Output of a DFT surrogate for materials that may not exist (not simulated directly)

ML-r2SCAN run on PaFe₄As₃Pt₅ [Amm2, No. 38] finished: elastic modulus c33 = 236 GPa
ML-r2SCAN run on PtMg₂RuO₆ [P2₁/c, No. 14] finished: elastic modulus c33 = 316 GPa
ML-r2SCAN run on Zn2AlSn4 [C2/m] finished: elastic modulus c33 = 84 GPa
ML-r2SCAN+U run on NdNiBr₂ [P4/mmm, No. 123] finished: elastic modulus c33 = 40 GPa
ML-r2SCAN+rVV10 run on LiIn₂AsTeSe [P4̄m2, No. 115] finished: elastic modulus c33 = 52 GPa
ML-r2SCAN run on YScZr₂N₄ [Imma, No. 74] finished: elastic modulus c33 = 436 GPa
ML-r2SCAN run on ZnAu₂(SO₄)₄ [Fdd2, No. 43] finished: elastic modulus c33 = 57 GPa
ML-r2SCAN run on Y2ThPd [Pnma] finished: elastic modulus c33 = 89 GPa
ML-r2SCAN run on Sc₂Sn₅ [Pmmn, No. 59] finished: elastic modulus c33 = 107 GPa
ML-r2SCAN run on Th₃Mn₂Ge₂ [Immm, No. 71] finished: elastic modulus c33 = 142 GPa
ML-r2SCAN run on BaY6Pb3B6O24F2 [P3m1] finished: elastic modulus c33 = 211 GPa
ML-r2SCAN run on Mg₆Cu₇ [R3̄m, No. 166] finished: elastic modulus c33 = 153 GPa
ML-r2SCAN run on Ca₄Ag₇Ge₃SbAu₃ [P6̄m2, No. 187] finished: elastic modulus c33 = 99 GPa
ML-r2SCAN run on MnNa2Au6 [C2/m] finished: elastic modulus c33 = 120 GPa
ML-r2SCAN run on Sc₂Mg₁₂N₃ [P3̄m1, No. 164] finished: elastic modulus c33 = 122 GPa
ML-r2SCAN run on La2NiAu [P21/m] finished: elastic modulus c33 = 76 GPa
ML-r2SCAN run on TiCo5Ga2 [I4/mmm] finished: elastic modulus c33 = 243 GPa
ML-r2SCAN run on LuSbO₄ [I4₁md, No. 109] finished: elastic modulus c33 = 390 GPa
ML-r2SCAN run on Sc₂MnPt [P4/mmm, No. 123] finished: elastic modulus c33 = 132 GPa
ML-r2SCAN run on ZrNi₂ [Cmcm, No. 63] finished: elastic modulus c33 = 259 GPa
ML-r2SCAN run on V₄P₃N [R3̄m, No. 166] finished: elastic modulus c33 = 313 GPa
ML-r2SCAN run on Ag₅Mg₄Au [P4/mmm, No. 123] finished: elastic modulus c33 = 96 GPa
ML-r2SCAN run on CuB₄O₆F₂ [Pnma, No. 62] finished: elastic modulus c33 = 64 GPa
ML-r2SCAN run on Ag₂ZnTiS₄ [I4̄2m, No. 121] finished: elastic modulus c33 = 86 GPa